Machine-learning estimates, not calculations

{"formula": "Cu2SnTe3 (121) [Imm2]/Pd2Si (11-21) [P-62m]", "xc": "ML-predicted r²SCAN+rVV10", "ideal work of separation [J/m^2]": 1.39}
{"formula": "BaMg2Sb2 (10-11) [P-3m1]/RuGa2 (111) [Fddd]", "xc": "ML-predicted r²SCAN+rVV10", "ideal work of separation [J/m^2]": 1.33}
{"formula": "NiTiO3 (0001) [R-3]/SrCuAs (0001) [P6_3/mmc]", "xc": "ML-predicted r²SCAN+rVV10", "ideal work of separation [J/m^2]": 2.09}
{"formula": "Fm-3m PbSe(110) on Imma Zn2SnO4(101) [spinel (111)]", "xc": "ML-predicted r²SCAN+rVV10", "ideal work of separation [J/m^2]": 1.14}
{"formula": "Nb2GaC (0001) [P6_3/mmc]/SrSb2O6 (11-20) [P-31m]", "xc": "ML-predicted r²SCAN+rVV10", "remark": "this method failed a lab check: work of separation", "ideal work of separation [J/m^2]": 4.5}
{"formula": "Ca4Sb2O (001) [I4/mmm]/BaSe (100) [Fm-3m]", "xc": "ML-predicted r²SCAN+rVV10", "ideal work of separation [J/m^2]": 0.99}
{"formula": "C (0001) [P6_3/mmc]/Ba2Nb5O9 (001) [P4/mmm]", "xc": "ML-predicted r²SCAN+rVV10", "ideal work of separation [J/m^2]": 1.03}
{"formula": "Mo5Si3 (100) [I4/mcm]/AuI (001) [P4_2/ncm]", "xc": "ML-predicted r²SCAN+rVV10", "remark": "this method failed a lab check: work of separation", "ideal work of separation [J/m^2]": 1.29}
{"formula": "Fm-3m Au(111) on R-3c LaCuO3(10-14)", "xc": "ML-predicted r²SCAN+rVV10", "ideal work of separation [J/m^2]": 1.29}
{"formula": "HgCdO2 (100) [C2/m]/CaF2 (110) [Fm-3m]", "xc": "ML-predicted r²SCAN+rVV10", "ideal work of separation [J/m^2]": 0.54}
{"formula": "Cu (110) [Fm-3m]/NaYS2 (10-14) [R-3m]", "xc": "ML-predicted r²SCAN+rVV10", "remark": "this method failed a lab check: work of separation", "ideal work of separation [J/m^2]": 1.08}
{"formula": "HfMo2 (100) [Fd-3m]/BiO2 (100) [C2/c]", "xc": "ML-predicted r²SCAN+rVV10", "remark": "this method failed a lab check: work of separation", "ideal work of separation [J/m^2]": 6.82}